Surrogate-model predictions

When trigonal Ti3O (0001) deposited on cubic FeNi3 (111) is calculated with ML-estimated r2SCAN+rVV10, the work of separation is 5.43 J/m².

When Fd-3m LuRh2(111) on Fm-3m Au(100) is calculated with ML-estimated r2SCAN+rVV10, the work of separation is 3.47 J/m².

We ran ML-estimated r2SCAN+rVV10 on cubic GaSb (110) deposited on orthorhombic MgTe2O5 (001) and found that its work of separation is 0.31 J/m².

We ran ML-estimated r2SCAN+rVV10 on I-42d AgAlTe2(110) on Fm-3m PbF2(111) and found that its work of separation is 0.81 J/m².

When the ε-TaN-type TaN (11−20)–Ti (0001) interface is calculated with ML-estimated r2SCAN+rVV10 (remark: this method has passed no lab check, and failed one on pairs that react), the work of separation is 4.7 J/m².

We ran ML-estimated r2SCAN+rVV10 on MAX-phase Ti2GaN (0001) deposited on hexagonal LaBr3 (10-10) (remark: this method failed a lab check: work of separation) and found that its work of separation is 0.91 J/m².

When I4/mcm W2B(101) on R-3m CdCN2(01-12) is calculated with ML-estimated r2SCAN+rVV10 (remark: this method failed a lab check: work of separation), the work of separation is 2.14 J/m².

We ran ML-estimated r2SCAN+rVV10 on hexagonal Mg (10-10) deposited on tetragonal Sn (110) and found that its work of separation is 1.3 J/m².

We ran ML-estimated r2SCAN+rVV10 on the YTaO4 (−111)–Ce (111) interface (remark: this method failed a lab check: a work of adhesion's change between two substrates) and found that its work of separation is 1.63 J/m².

When C2/c CaGa4O7(100) on Fm-3m PbTe(100) is calculated with ML-estimated r2SCAN+rVV10, the work of separation is 1.01 J/m².

We ran ML-estimated r2SCAN+rVV10 on R-3m SrCN2(11-20) on I4/mmm BaO2(001) and found that its work of separation is 0.62 J/m².

We ran ML-estimated r2SCAN+rVV10 on hexagonal Ta2AlC (0001) deposited on monoclinic Nb2Se (100) and found that its work of separation is 3.3 J/m².